These calculated values have been blurred a little, so none is exact

{"compound": "diamond-cubic Ge", "space_group": "Fd-3m", "system": "Bi_Ge-N_Ge pair", "method": "approximate HSE06", "association energy for neutral pair from neutral constituents (energy cost of separating the pair) [eV]": 1.38}
{"compound": "wurtzite GaN", "space_group": "P6_3mc", "system": "As_N-Li_Ga pair", "method": "approximate HSE06", "remark": "As_N–Li_Ga(+2) can rearrange into a lower defect; As_N–Li_Ga(+2) has rearranged away from the named sites; As_N–Li_Ga can rearrange into a lower defect", "(2+/+) double donor level below the conduction band [eV]": 2.9}
{"compound": "3C-SiC", "system": "V_C-V_C pair", "method": "approximate HSE06", "association energy for V_C[0] + V_C[0] ⇌ (V_C-V_C)[0] (energy cost of separating the pair) [eV]": 1.7}
{"compound": "molybdenite (MoS2)", "space_group": "P6_3/mmc", "system": "C_S-Ta_Mo pair", "method": "approximate HSE06", "association energy for C_S[0] + Ta_Mo[−] ⇌ (C_S-Ta_Mo)[−] (energy cost of separating the pair) [eV]": -0.48}
{"compound": "monoclinic ZrO2", "system": "N_O-H_i pair", "method": "approximate HSE06", "association energy for N_O[+] + H_i[+] ⇌ (N_O-H_i)[2+] (energy cost of separating the pair) [eV]": 0.8}
{"compound": "ZrSiO4", "space_group": "I41/amd", "system": "La on Zr's site next to La on Zr's site", "method": "approximate HSE06", "association energy for La_Zr[−] + La_Zr[−] ⇌ (La_Zr-La_Zr)[2−] (energy cost of separating the pair) [eV]": -0.53}